Task: estimate the ML-r2SCAN and r2SCAN+rVV10 result for C21H15FO2 in P21.
Answer: high-frequency dielectric constant ε∞ 3.06

Task: estimate the ML-DFT (r2SCAN) result for lithium orthothioborate in P2_1/m.
Answer: high-frequency dielectric constant ε∞ 3.58

Task: estimate the ML-hybrid DFT (HSE06) result for CdHf(BO3)2 in R-3.
Answer: high-frequency dielectric constant ε∞ 3.36

Task: estimate the ML-DFT (r2SCAN) result for La3InSe6 in Cmc2_1.
Answer: high-frequency dielectric constant ε∞ 6.67

Task: estimate the ML-HSE06, on the structure from r2SCAN+U result for Y3ScAg4O8 in P6_3/mmc.
Answer: electronic contribution to the relative permittivity at the HSE06 level 4.24

Q: What does ML-DFT (r2SCAN) give for Ba2SrTc3O9 in Cmm2?
A: The ε∞ (r2SCAN) is 7.29.

Q: What does ML-DFT (r2SCAN) give for RbAgS in Cmcm?
A: The high-frequency dielectric constant ε∞ is 3.92.

Task: estimate the ML-r2SCANh result for RbLiTaBiO5 in R-3m.
Answer: high-frequency dielectric constant ε∞ 3.81